Surrogate-model predictions

estimated HSE06 hybrid DFT gives the O_N-Ta_Ga associate in wurtzite GaN a binding energy of the complex (isolated defects minus complex) for Fermi energy at mid-gap of -1.3 eV.
ML-HSE06 hybrid DFT predicts that the Cu_i-F_i associate in zinc-blende BN has a binding energy of the complex (isolated defects minus complex) for Fermi energy at the conduction band edge of 0.23 eV.
ML-HSE06 hybrid DFT gives the Si_C-Li_i associate in 4H-SiC (remark: shallow levels aren't counted) a (+1/-1) CTL above the VBM of 3.02 eV.
surrogate HSE06 hybrid DFT predicts that the Cu_Al-Ti_Al associate in alpha-Al2O3 [R-3c, #167] has a binding energy of the complex (isolated defects minus complex) for (Cu_Al-Ti_Al) (q = +1) from Cu_Al (q = 0) + Ti_Al (q = +1) of 0.35 eV.
ML-HSE06 hybrid DFT gives Ag_i diffusion in rock-salt MgO (q = 0) a migration barrier of 0.26 eV.
surrogate HSE06 hybrid DFT predicts that the K_Ga-Y_Ga associate in 3C-GaP has a binding energy of the complex (isolated defects minus complex) for Fermi energy at the valence band edge of 0.2 eV.
estimated HSE06 hybrid DFT gives Fe_i diffusion in polar orthorhombic HfO2 (q = 0) a migration barrier of 1.58 eV.
ML-HSE06 hybrid DFT predicts that the Hf_Ga-W_Ga associate in monoclinic Ga2O3 (remark: shallow levels aren't counted) has a (+3/+2) CTL above the VBM of 2.03 eV.